Estimated by a model fitted to DFT

low quartz (silicon(IV) oxide), oxygen–nitrogen complex (OSi–NO) by ML-estimated HSE06 -> binding energy (positive if they attract) (N_O(-1) + O_Si(-2) → N_O–O_Si(-3)) -0.46 eV
quartz-type germanium(IV) oxide, vacancy–sulfur complex (VO–SO) by ML-estimated HSE06 (remark: shallow levels aren't counted) -> transition level above valence band (+2/0) 2.66 eV
SiC (F-43m), Ni migration by the interstitial mechanism, 3C, charge +2 by ML-estimated r2SCAN -> migration barrier 2.8 eV
zinc blende gallium monoarsenide (F-43m), phosphorus–oxygen complex (PAs–OAs) by ML-HSE06 -> binding energy (positive if they attract) (O_As(+1) + P_As(0) → O_As–P_As(+1)) 0.1 eV
elemental silicon-I, manganese–silver complex (Mnᵢ–Ag_Si) by ML-HSE06 (remark: shallow levels aren't counted) -> transition level below conduction band (0/-1) 0.17 eV
wurtzite beryllium monoxide, diffusion of interstitial sulfur, net charge 0 by ML-estimated HSE06 -> migration barrier 1.54 eV
monoclinic HfO2 (P21/c), Na on Hf's site next to a vacancy of O by ML-HSE06 -> binding energy (positive if they attract) (Na_Hf(-3) + v_O(0) → Na_Hf–v_O(-3)) 0.26 eV
c-boron nitride, tungsten–rhenium complex (WB–ReB) by estimated HSE06 (remark: shallow levels aren't counted) -> transition level above valence band (+1/0) 3.85 eV
β-gallium sesquioxide, diffusion of interstitial chromium, net charge 0 by ML-HSE06 -> migration barrier 0.39 eV
sphalerite-type cadmium(II) telluride, chlorine–carbon complex (ClTe–CTe) by estimated HSE06 (remark: shallow levels aren't counted) -> transition level above valence band (+1/-1) 0.29 eV
zinc blende Si₀.₅Ge₀.₅ (F-43m), oxygen–zinc complex (Oᵢ–Zn_Ge), ordered alloy by ML-predicted HSE06 (remark: shallow levels aren't counted) -> transition level above valence band (0/-2) 0.09 eV
bixbyite diindium trioxide, lithium–carbon complex (Liᵢ–C_O) by ML-predicted HSE06 (remark: shallow levels aren't counted) -> transition level above valence band (+3/+1) 2.32 eV